Within ML-r²SCAN, HgAg3Cs3Cl8 (R-3m) is found to have a mean electron mass of 0.60 electron masses.

CuSc5Te8 (Pmmm) was studied in ML-r2SCAN+rVV10, where its mean electron mass equals 0.54 electron masses.

VGa2Cu3O6 (C2/m) was studied in ML-r2SCAN+U, where its mean electron mass equals 4.9 electron masses.

Sn4GaVBe6O18 (Cmc21) was studied in ML-r²SCAN, where its mean electron mass equals 6.0 electron masses.

V2Gd5O12 (C2) was studied in ML-r2SCAN+U, where its mean electron mass equals 9.3 electron masses.

Hf3Ca2S8 (Pbam) was studied in ML-r2SCAN+rVV10, where its mean electron mass equals 0.82 electron masses.

Within ML-r2SCAN+rVV10, AlLa3O6 (Cmc21) is found to have a mean electron mass of 2.09 electron masses.

Within ML-r2SCAN+U, CsCoRuF6 (P2/c) is found to have a mean electron mass of 25.1 electron masses.

CeAgLiBr6 (P-31c) was studied in ML-r2SCAN+rVV10, where its mean electron mass equals 41 electron masses.

Within ML-r2SCAN+U, NaNiCoVO6 (C2) is found to have a mean electron mass of 7.2 electron masses.

Li2TlICl2 (P21/m) was studied in ML-r2SCAN+rVV10, where its mean electron mass equals 0.80 electron masses.

Within ML-r²SCAN, Sr2Ca2TiGeO8 (Imma) is found to have a mean electron mass of 1.04 electron masses.

Within ML-r²SCAN, AlNiLa3S7 (P63) is found to have a mean electron mass of 7.7 electron masses.

Within ML-r²SCAN, Ta8Br3N12F (P21) is found to have a mean electron mass of 0.94 electron masses.

bismuth oxychloride (P-6c2) was studied in ML-r2SCAN+rVV10, where its mean electron mass equals 0.40 electron masses.

Within ML-r²SCAN, Sc2Sr3O5Te (P4/mmm) is found to have a mean electron mass of 0.67 electron masses.

SiBAs (Imm2) was studied in ML-r²SCAN, where its mean electron mass equals 0.33 electron masses.

In3Be2Mg3K3Cl22 (P-1) was studied in ML-r2SCAN+rVV10, where its mean electron mass equals 0.84 electron masses.

Within ML-r2SCAN+rVV10, C12H9ClF4OTe (P-1) is found to have a mean electron mass of 4.7 electron masses.

Within ML-r2SCAN+U, BiGaO3 (R-3) is found to have a mean electron mass of 0.86 electron masses.

Within ML-r²SCAN, NaBiC2O6 (C2/c) is found to have a mean electron mass of 2.13 electron masses.

orthorhombic tantalum(V) nitride was studied in ML-r²SCAN, where its mean electron mass equals 0.59 electron masses.

Ba6Eu3AlIn2O15 (P21) was studied in ML-r²SCAN, where its mean electron mass equals 23.6 electron masses.

Ba3In3N5 (C2/c) was studied in ML-r²SCAN, where its mean electron mass equals 0.221 electron masses.